compound; space group; method; stiffness coefficient c33 [GPa]
HfLiN2; P-3m1; ML-r²SCAN; 207
La₁₄Sm₂Ga₇GePt₁₆; Amm2; ML-r²SCAN; 135
CoFeCrS₄; P4₁22; ML-r²SCAN+U; 134
NbInMo₄O₁₄; C2/c; ML-r²SCAN+U; 92
CeRh₂Se₅; Pnma; ML-r²SCAN; 124
Mg₃Fe₄Al; P321; ML-r²SCAN; 154
Ti₃Nb₄Zn₁₆Si; Imm2; ML-r²SCAN; 249
Ag2CdGeSe4; I-42m; ML-r²SCAN+rVV10; 67
NaNbO₃; R-3; ML-r²SCAN; 97
CaNi₂RuC; P4/mmm; ML-r²SCAN; 342
GeSbS; P-1; ML-r²SCAN; 37
Y₁₆Al₄Ir₁₅Rh₅; P3; ML-r²SCAN; 208
MoBr₂F; C2/c; ML-r²SCAN+U; 59
Ba₂BiInS₅; Cmc2₁; ML-r²SCAN+rVV10 and r²SCAN; 66
La2Pt2Au; Immm; ML-r²SCAN; 134
Y₂Zr₄Fe₇C; P4/mmm; ML-r²SCAN; 176